Predictions of a model fitted to DFT for possibly hypothetical materials:

Compound, Symmetry, System, Method, Remark, Result
orthorhombic AlAc3O6 (110) surface, "Cmc21, No. 36", -, ML-r2SCAN+rVV10, -, ionization potential 4.43 eV
infinite-layer PdLaO2, -, -, ML-r2SCAN, -, predicted band gap 0.00 eV
monoclinic H23C19N11O8, "C2/c, No. 15", -, ML-r2SCAN+rVV10, -, bulk modulus 17.3 GPa
Rb2LiUCl6, P21/m, (001) surface, ML-r2SCAN+rVV10, -, surface energy 0.26 J/m²
amorphous Si59La41 oxide, -, -, ML-r2SCAN+rVV10, a learned potential made the glass, formation energy -3.35 eV/atom
orthorhombic AsSbS3 (001) surface, "Pnma, No. 62", -, ML-r2SCAN, -, adsorption energy of N2 by r2SCAN 1.66 eV
hexagonal Ti3SiC2(10-12) on a rhombohedral CaUO4(11-20) substrate, -, -, ML-r2SCAN+rVV10, this method failed a lab check, work of separation 2.42 J/m²
monoclinic MoBi24Sb7Te48 (010) surface, "Cm, No. 8", -, an ML model of the study of adsorption in HSE06 (starting from r2SCAN+rVV10's structures), -, adsorption energy of CO by HSE06 -0.34 eV
trigonal SnRu2La2Si, "P3m1, No. 156", -, ML-r2SCAN, -, bulk modulus 83 GPa
a-Hf0.74Zr0.18Li0.08O1.88, -, -, ML-r2SCAN+rVV10, a learned potential made the glass, formation energy -3.67 eV/atom
trigonal Mg6Nd12Ge4Te3Se28, "P3, No. 143", -, ML-r2SCAN, -, bulk modulus 55 GPa
a-ZrO2/Pd3Zr interface, -, -, ML-r2SCAN, a learned potential made the glass; this method failed a lab check, effective work function 4.21 eV